These calculated values have been blurred a little, so none is exact.

The predicted E_seg (relative to bulk In0.5Al0.5As) for Sn substituting for Al, Ga or In at the In0.5Al0.5As/In0.5Ga0.5As(001) interface (1.44×10¹⁴/cm²), using approximate r²SCAN, is about -0.1 eV.
The value we adopt for the approximate r2SCAN+rVV10 with HSE06 band edges VBO (film relative to the substrate) of Ca3BiN(110)/rhombohedral GeTe(11-20) is about 0.94 eV.
At the approximate HSE06 level, the binding energy Eb for (Ti_Hf–Zr_Hf) (q = 0) from Ti_Hf (q = 0) + Zr_Hf (q = 0) (energy released on pairing) for a Zr_Hf-Ti_Hf pair in polar orthorhombic hafnium oxide (Pca21) is about 0.11 eV.
The approximate r²SCAN data give the GB segregation free energy for In solute in Ru at 400 K as -0.93 eV.
With exchange and correlation described by approximate r²SCAN, the E_seg (relative to bulk GaAs) for interstitial F at the In0.5Ga0.5P/GaAs(001) interface (1.56×10¹⁴/cm²) is about -0.27 eV.
For vacancy-assisted diffusion of substitutional niobium on silver sites in cubic Ag (silver) (Fm-3m, fcc), approximate r²SCAN gives the E_form(vacancy) as 0.90 eV.
In this work, the charge-state transition level (+2/+3) referenced to the VBM for a V_O-N_O pair in tetragonal HfSiO4 (hafnium silicate) (I41/amd) at the approximate HSE06 level is about 1.66 eV.
The approximate HSE06 functional places the charge-state transition level (+2/+3) under the CBM for a W_Hf-Mg_Hf pair in monoclinic ordered Hf0.5Zr0.5O2 (Pc, ordered mixed crystal) (remark: the host may rearrange around Mg_Hf–W_Hf(+3); the host may rearrange around Mg_Hf–W_Hf(+2)) at 4.5 eV.
